Surrogate-model predictions

ML-predicted r²SCAN+rVV10 run on tetragonal ZnP₂(001) grown on NaCl-type KH(100) finished: work of separation per unit area = 0.59 J/m2